Formula & Theory & Remark & Work of separation W_sep [J m-2] \\
\hline
Co (0001)/TiO2-ended SrTiO3 (001) (cubic perovskite structure) & ML-r2SCAN+rVV10 & this method failed a lab check & 1.5 \\
Ru (0001)/B-ended TaB2 (0001) (aluminium diboride structure) & ML-r2SCAN+rVV10 & this method failed a lab check & 4.6 \\
Al (001)/TeO2 (100) (paratellurite structure) & ML-r2SCAN+rVV10 & this method failed a lab check & 3.4 \\
W(110) on LaGaO3(010) (orthorhombic perovskite structure) & ML-r2SCAN+rVV10 & this method failed a lab check & 3.0 \\
Ce (111)/BaO (110) (rock salt structure) & ML-r2SCAN+rVV10 & this method failed a lab check & 1.5 \\
Pd (111)/ZnTiO3 (10−14) (ilmenite structure) & ML-r2SCAN+rVV10 & this method failed a lab check & 1.2 \\
Rh (001)/TiB (210) (FeB structure) & ML-r2SCAN+rVV10 & this method failed a lab check & 5.5 \\
Ga(010) on TaB(101) (CrB structure) & ML-r2SCAN+rVV10 & this method failed a lab check & 2.9 \\
Sb (0001)/TiB (210) (FeB structure) & ML-r2SCAN+rVV10 & this method failed a lab check & 1.5 \\
CuZn (110)/CaCO3 (10−14) (calcite structure) & ML-r2SCAN+rVV10 & this method failed a lab check & 0.5 \\
Ir(111) on V-ended VB2(0001) (aluminium diboride structure) & ML-r2SCAN+rVV10 & this method failed a lab check & 6.3 \\
Cu (111)/Sb2O3 (100) (valentinite structure) & ML-r2SCAN+rVV10 & this method failed a lab check & 0.5 \\